{"compound": "orthorhombic O₂₀P₆V₃", "space_group": "C222₁", "method": "ML-r²SCAN+U", "ΔEf [eV per atom]": -2.5}
{"compound": "interface between Zr₅Si₃ and Ga₂AsSb(001)", "method": "ML-DFT (r2SCAN)", "energy per unit interface area [J/m²]": 0.2}
{"compound": "hexagonal Bi₃O", "space_group": "P6₃/mmc", "method": "ML-DFT (r2SCAN)", "ΔEf [eV per atom]": -0.3}
{"compound": "HfV11Ge7", "space_group": "R3m", "method": "ML-DFT (r2SCAN)", "shear modulus G [GPa]": 101}
{"compound": "interface between VZn₃ and β-Ga₂O₃(001)", "method": "ML-DFT (r2SCAN)", "energy per unit interface area [J/m²]": 1.2}
{"compound": "interface between NbPt₂ and InGaAs₂(001)", "method": "ML-DFT (r2SCAN)", "energy per unit interface area [J/m²]": 1.1}
{"compound": "monoclinic Mg₂O₇P₂", "space_group": "C2/c", "method": "ML-r²SCAN+U", "bulk modulus [GPa]": 107}
{"compound": "monoclinic DySrTe₄", "space_group": "C2/m", "method": "ML-r²SCAN+rVV10", "ΔEf [eV per atom]": -1.3}
{"compound": "monoclinic I₄Nb₂Se₃Te", "space_group": "Cm", "system": "H at an interstitial site (Hᵢ)", "method": "an ML model of the study of a defect (r²SCAN+rVV10, against HSE06's band edges)", "remark": "further charges may be stable", "ΔEf of the defect at midgap under optimal growth conditions for its formation [eV]": 1.6}
{"compound": "tetragonal In₂MgN₄Sr₂", "space_group": "P4/mmm", "method": "ML-DFT (r2SCAN)", "plasma frequency [eV]": 1.4}
{"compound": "Y₂GeO₅(201̄)/Ru(0001)", "method": "ML-r²SCAN+rVV10", "remark": "this method failed a lab check", "separation work [J/m²]": 1.6}
{"compound": "C20H19NO4S", "space_group": "P1", "method": "ML-r²SCAN+rVV10", "effective mass of holes [mₑ]": 12}